ML estimates for materials that may not exist.

| Compound | Symmetry | System | Functional | Defect formation energy without geometry optimisation [eV] |
|---|---|---|---|---|
| Rb6CuSi2O8 | P-1 | neutral vacancy on the oxygen sublattice, O-rich chemical potentials | ML-r²SCAN | 5.2 |
| Ca2Ge | Pnma | neutral vacancy on the calcium sublattice, Ca-rich chemical potentials | ML-r²SCAN | 2.89 |
| LuO2 | C2/m | neutral vacancy on the lutetium sublattice, Lu-rich chemical potentials | ML-r²SCAN | 15.0 |
| ZrC | Fm-3m | neutral vacancy on the carbon sublattice, C-rich chemical potentials | ML-r²SCAN | 1.67 |